Neural-network predictions (not calculations):

Crystal & Space group & System & Theory & Result \\
\hline
fcc Pt(110)/trigonal Ho$_{2}$O$_{2}$Se(0001) stack, fit 2 & - & - & ML-r2SCAN+rVV10 & shortest interatomic distance across the interface 2.10 Å \\
tetragonal BiAuMg$_{2}$ & P4/mmm & - & ML-r2SCAN meta-GGA & wavelength of the dip in reflectivity 470 nm \\
tetragonal Pd$_{2}$GeCu & P4/mmm & - & ML-r2SCAN meta-GGA & hydrostatic bulk modulus 166 GPa \\
trigonal NiZn$_{16}$Sr$_{3}$O$_{20}$ & P3m1 & 300 K & ML-r2SCAN meta-GGA & specific-heat-weighted anharmonic phonon linewidth in percent of frequency 2.35 \\
tetragonal V$_{2}$LiS$_{4}$ & I4$_{1}$/amd & - & ML-r2SCAN+rVV10 & saturation magnetic polarisation J$_{s}$ 0.299 T \\
orthorhombic Ir$_{5}$Sc$_{2}$ & Pmmn & - & ML-r2SCAN meta-GGA & absorptive part of the interband relative permittivity at 1.25 eV 46.7 \\
triclinic C$_{3}$BiH$_{9}$ & P$\bar{1}$ & - & ML-r2SCAN+rVV10 & F$_{vib}$ including zero-point energy at 1000 K 22 meV atom⁻¹ \\
triclinic Ta$_{2}$La$_{4}$F$_{15}$ & P1 & - & ML-r2SCAN meta-GGA & F$_{vib}$ including zero-point energy at 298 K 2 meV atom⁻¹ \\